Surrogate-model predictions

We ran estimated r²SCAN+rVV10 on the hexagonal Nb3Se4 (10-10)/tetragonal MnIr (110) interface and found that its work per unit area to separate the interface into two free surfaces is 2.1 J m⁻².